# ML estimates for known or invented materials

We ran ML-r2SCAN+rVV10 on a-ZrSrOx (Zr:Sr = 83:17) (remark: a learned potential made the glass) and found that its energy of formation from the elements is -3.63 eV/atom.
When Ca2NiPd2 (No. 71) is calculated with ML-r²SCAN, the predicted E_gap is 0.00 eV.
When a (001)-oriented Sr2PC2 surface (No. 139) is calculated with ML-r2SCAN+rVV10, the E_vac − EF is 2.75 eV.
When the (0001) surface of GeW15C9S9N (R3) is calculated with ML-r²SCAN, the surface energy is 0.13 J/m².
We ran ML-r²SCAN on YTaIr2Sb2 (No. 122) and found that its predicted E_gap is 1.02 eV.
We ran ML-r2SCAN+rVV10 on a (111)-oriented YSn4Ta3O13 surface (No. 1) and found that its surface energy is 0.97 J/m².
We ran ML-HSE06 on NbHSeS (R3m) and found that its predicted E_gap is 2.05 eV.
When the (010) surface of Hf5Au3Te (Cmcm) is calculated with ML-r²SCAN, the energy of fluorine adsorption with the regularized-restored SCAN (r²SCAN) functional is -2.02 eV.
When amorphous Ge88O12 at 2.818 g/cm³ is calculated with ML-r2SCAN+rVV10 (remark: a learned potential made the glass), the energy of formation from the elements is 0.14 eV/atom.
We ran ML-r2SCAN+rVV10 on SrHfAs2 (No. 160) and found that its ΔEf is -1.25 eV/atom.
We ran ML-r2SCAN+rVV10 with HSE06 band edges on In(101) on PbF2(111) (fluorite structure) and found that its electron Schottky barrier is 1.82 eV.
When the MgZr/amorphous SiO2 interface is calculated with ML-r²SCAN (remark: a learned potential made the glass), the unrelaxed interfacial separation energy per unit area is 1.35 J/m².